Crystal  Space group  System  Method  Remark  Result
monoclinic Ag2BeSnSe3O  Cm, no. 8  gadolinium atom occupying a tin lattice site  ML-r2SCAN with HSE06 band edges  further charges may be stable; 4f levels left out  transition level above valence band (+1/0) 0.19 eV
tetragonal AlInAs2(112) [zincblende (110)]/hexagonal SrAs(10-10)  -  -  ML-r2SCAN+rVV10  this method failed a lab check  work of separation 1.07 J/m²
RuGeS  P21/c  -  ML-DFT (r2SCAN)  without LO-TO splitting  top optical phonon 421 cm-1
cubic YNiSb(110)/cubic Cr(110), lattice match 4  -  -  ML-r2SCAN+rVV10  this method failed a lab check  work of separation 3.17 J/m²
Ba0.5Pb0.5ZrO3–NaTaO3 heterointerface, coherently strained to (001)-oriented PrScO3  -  -  an ML model of a dielectric-dependent hybrid+SOC  this method failed a lab check  hole barrier from the first layer into the second 0.66 eV
orthorhombic PtSi(101)/cubic Y2O3(110)  -  -  ML-r2SCAN+rVV10  this method failed a lab check  work of separation 1.43 J/m²
cubic YNbSr2  Fm-3m, no. 225  -  ML-DFT (r2SCAN)  -  predicted band gap 0.00 eV
orthorhombic MgCuO2  I212121, no. 24  -  ML-r2SCAN, without spin-orbit coupling, over all directions  -  mean electron mass 3.0 m_e
amorphous H92Y8 oxide  -  -  ML-r2SCAN+rVV10  a learned potential made the glass  density 3.48 g/cm³
GaSb–In0.8125Ga0.1875As0.8125Sb0.1875 heterointerface, coherently strained to (001)-oriented InP  -  -  ML-HSE06+SOC  this method failed a lab check  hole barrier from the first layer into the second 0.50 eV
monoclinic RbCo5Se8  C2/m, no. 12  -  ML-DFT (r2SCAN)  -  predicted band gap 0.03 eV
amorphous Si51Zr29Mn20 oxide  -  -  ML-r2SCAN with HSE06's shift  a learned potential made the glass; this method failed a lab check  predicted Tauc gap 4.37 eV
TiO2  C2/m  N on O's site, in the growth that favours it most  ML-r2SCAN with HSE06 band edges  further charges may be stable  formation energy with Fermi level in mid gap 2.19 eV
triclinic Rb2Zn6Si7Sb9P5  P-1, no. 2  -  ML-DFT (r2SCAN)  -  mean lattice thermal conductivity with one isotope of each element at 300 K by the Boltzmann equation in r2SCAN 1.61 W/(m K)
Zn0.25Cd0.5Mg0.25S–InGaAs (In content 6.25%) heterointerface, coherently strained to (110)-oriented GaAs  -  -  ML-HSE06+SOC  this method failed a lab check  hole barrier from the first layer into the second -1.76 eV
cubic Na8Ta2WSe12  P-43n, no. 218  -  ML-r2SCAN+rVV10  -  static permittivity 6.50
orthorhombic ZnIn2O4  Pnma, no. 62  -  ML-DFT (r2SCAN)  -  predicted band gap 1.50 eV
(110) cubic HfPt6In surface  Fm-3m, no. 225  -  ML-DFT (r2SCAN)  -  surface energy 2.01 J/m2
Mn2AlSbTe4  P1  -  ML-DFT (r2SCAN)  -  hole mass 1.01 m_e
film of Os(0001) on B-terminated ScB2(11−21)  -  -  ML-r2SCAN+rVV10  this method failed a lab check  work of separation 5.00 J/m²
orthorhombic Pr2WO6  Pmn21, no. 31  tungsten self-interstitial  ML-hybrid DFT (HSE06)  further charges may be stable; 4f levels left out  transition level above valence band (+1/0) 3.92 eV
Pnma Ru2Si(010) on P4/nmm SrTiN2(001)  -  -  ML-r2SCAN+rVV10  this method failed a lab check  work of separation 1.40 J/m²
Li5ZnGa7H5O17  Fdd2  -  ML-DFT (r2SCAN)  -  static permittivity 8.8
I41/amd LuPO4(100) on Fm-3m TiN(100), fit 2  -  -  ML-r2SCAN+rVV10  this method failed a lab check  work of separation 0.97 J/m²
Er3Si5/3C-SiC(110) Schottky contact  -  -  ML-r2SCAN with HSE06 band edges  this method failed a lab check; 4f levels left out  electron barrier 0.54 eV
orthorhombic Mn2HfRu3Si3  Amm2, no. 38  -  ML-DFT (r2SCAN)  -  plasma frequency 2.73 eV
In0.25Ga0.75As0.1875Sb0.8125/In0.125Al0.5Ga0.375Sb on GaSb(001)  -  -  ML-HSE06+SOC  this method failed a lab check  electron barrier from the first layer into the second 0.71 eV
ThPtSi3  I4mm  -  ML-PBEsol+SOC  -  phonon-limited resistivity at 300 K 27.6 μΩ cm
(103) orthorhombic BaAg2Ti5 surface  Immm, no. 71  -  ML-DFT (r2SCAN)  -  adsorption energy of F by r2SCAN -2.87 eV
I41/a CaWO4(001) on P4mm BaTiO3(100)  -  -  ML-r2SCAN+rVV10 with HSE06 band edges  -  valence offset (film less substrate) -1.65 eV
amorphous Si71Y18Al11 oxynitride with 18% N  -  -  ML-r2SCAN with HSE06's shift  a learned potential made the glass; this method failed a lab check  predicted Tauc gap 5.47 eV
a-La0.6Zr0.4O1.7/AlGaAs2 interface  -  -  ML-r2SCAN with hybrid band edges  a learned potential made the glass; this method failed a lab check  electron barrier 1.26 eV